Q: What does ML-r2SCAN and HSE06 give for RbBaB3O6 (No. 8)?
A: The static dielectric constant is 6.3.